Surrogate-model predictions

antifluorite K2Te (111)/orthorhombic PtF4 (110) interface
functional: ML-estimated r²SCAN+rVV10
separation work: 1.49 J/m2

tetragonal TiAl (101)/TaN (11-20) [P-6m2] interface
functional: ML-estimated r²SCAN+rVV10
separation work: 4.48 J/m2

fluorite-type PtIn2 (111)/tetragonal NbP (001) interface
functional: ML-estimated r²SCAN+rVV10
separation work: 2.81 J/m2

proustite Ag3AsS3 (11-20)/PbFCl-type BaHCl (001) interface
functional: ML-estimated r²SCAN+rVV10
separation work: 0.32 J/m2

β-W (110)/tetragonal BaTe2 (112) interface
functional: ML-estimated r²SCAN+rVV10
remark: this method failed a lab check: work of separation
separation work: 2.24 J/m2

hexagonal ScB2 (0001)/B2 HoRh (111) interface
functional: ML-estimated r²SCAN+rVV10
separation work: 4.69 J/m2

Pnma Sn2S3(001) on P-3m1 CaCd2As2(0001)
functional: ML-estimated r²SCAN+rVV10
separation work: 0.4 J/m2

rhombohedral LiPb (10-11)/cubic YB6 (111) interface
functional: ML-estimated r²SCAN+rVV10
separation work: 1.08 J/m2

β-W (100)/orthorhombic TiSi (210) interface
functional: ML-estimated r²SCAN+rVV10
separation work: 4.61 J/m2

Fdd2 Y3Ge5(001) on Fm-3m SrS(100)
functional: ML-estimated r²SCAN+rVV10
remark: this method failed a lab check: work of separation
separation work: 0.69 J/m2

tetragonal CrO2 (101)/fcc Rh (111) interface
functional: ML-estimated r²SCAN+rVV10
separation work: 2.47 J/m2

α-Ti3SiC2 (0001)/cubic HfRu (111) interface
functional: ML-estimated r²SCAN+rVV10
separation work: 4.76 J/m2

half-Heusler LiAlGe (110)/tetragonal CdSnAs2 (110) interface
functional: ML-estimated r²SCAN+rVV10
separation work: 1.66 J/m2

cubic AuZn (110)/C15 NdMg2 (110) interface
functional: ML-estimated r²SCAN+rVV10
separation work: 2.39 J/m2

Pm-3m Ni3Ge(111) on P6/mmm YCu5(0001)
functional: ML-estimated r²SCAN+rVV10
separation work: 3.69 J/m2

La(001) on ZnO(10−10) (wurtzite structure)
functional: ML-estimated r²SCAN+rVV10
remark: this method failed a lab check: a work of adhesion's change between two substrates
ideal work of separation (W_sep): 1.86 J/m2

bcc Nb (100)/hexagonal Tc (0001) interface
functional: ML-estimated r²SCAN+rVV10
separation work: 4.7 J/m2

MAX-phase Ti2AlN (0001)/hexagonal LaCu2 (10-10) interface
functional: ML-estimated r²SCAN+rVV10
separation work: 3.75 J/m2

cubic ScSb (100)/α-BaCu2S2 (100) interface
functional: ML-estimated r²SCAN+rVV10
remark: this method failed a lab check: work of separation
separation work: 1.36 J/m2

bcc W (110)/cubic Co2MnSi (110) interface
functional: ML-estimated r²SCAN+rVV10
separation work: 5.23 J/m2

Fd-3m HfMo2(110) on Pnma Ca2Si(011)
functional: ML-estimated r²SCAN+rVV10
remark: this method failed a lab check: work of separation
separation work: 2.42 J/m2

Cu (001) on a LiCl (001) substrate
functional: ML-estimated r²SCAN+rVV10
remark: this method failed a lab check: a work of adhesion's change between two substrates
ideal work of separation (W_sep): 0.41 J/m2

tetragonal Hf2Si (101)/orthorhombic CoB (001) interface
functional: ML-estimated r²SCAN+rVV10
separation work: 4.31 J/m2

Ir (001) on a Ti-terminated Ti2SnC (0001) substrate
functional: ML-estimated r²SCAN+rVV10
remark: this method has passed no lab check, and failed one on pairs that react
ideal work of separation (W_sep): 6.81 J/m2